formula	functional	remark	ΔE$_{v}$ (K$_{0.5}$Ag$_{0.5}$NbO$_{3}$ relative to AgTa$_{0.25}$Sb$_{0.75}$O$_{3}$) [eV]
K0.5Ag0.5NbO3/AgTa0.25Sb0.75O3 on K0.5Ag0.5NbO3(001)	an ML model of a dielectric-dependent hybrid + spin-orbit coupling	this method failed a lab check	-0.09